Properties predicted by machine learning for possibly hypothetical materials.

Sr3Ti gate on amorphous Al2O3 by ML-r2SCAN (remark: a learned potential made the glass) → work per unit area to separate the interface without relaxation 2.75 J/m^2
largely disordered LaNb gate on amorphous HfO2, with 4.5 O/nm² at the interface by ML-r2SCAN (remark: a learned potential made the glass) → work per unit area to separate the interface without relaxation 3.48 J/m^2